Formula; Symmetry; Case; Method; Remark; (+/0) donor level above the valence band [eV]
Tm6UO12; R-3; interstitial H; ML-r2SCAN with HSE06 band edges; "further charges may be stable; 4f levels left out"; 2.6
Ca4SiN4; #14; N self-interstitial; ML-HSE; further charges may be stable; 1.1